Surrogate-model predictions

film of zinc orthostannate (010) [Imma] [spinel (110)] on gallium germanium telluride (0001) [R3̄m] / ML-estimated r²SCAN+rVV10 / work per unit area to separate the interface into two free surfaces: 0.4 J/m2
R-3m Bi(01-15) on P4/mmm SrNb4O6(001) / ML-estimated r²SCAN+rVV10 / work per unit area to separate the interface into two free surfaces: 0.8 J/m2
film of niobium digermanide (101̄0) [P6₂22] on copper tantalum selenide (110) [P4̄3m] / ML-estimated r²SCAN+rVV10 (remark: this method failed a lab check: work of separation) / work per unit area to separate the interface into two free surfaces: 1.2 J/m2
film of zinc carbonate (101̄4) [R3̄c] on CaPtO₃(010) [Cmcm] / ML-estimated r²SCAN+rVV10 / work per unit area to separate the interface into two free surfaces: 1.2 J/m2